Formula; Symmetry; Theory; Mass density [g/cm3]
CuHg2CoS4; No. 139; ML-r²SCAN; 6.74
Yb2TaAsO6; No. 225; ML-r²SCAN; 9.5
Tl2NbCl6; No. 12; ML-r²SCAN+rVV10; 5.01
Hf5P4; No. 87; ML-r²SCAN+rVV10; 9.9
Ta3Cr3N; No. 227; ML-r²SCAN; 12.9
Er2LuC2; No. 141; ML-r²SCAN; 9.6
CrPt6In; No. 123; ML-r²SCAN; 18.1
Li2Mg11Cd4Ge2Te18; No. 21; ML-r²SCAN; 4.20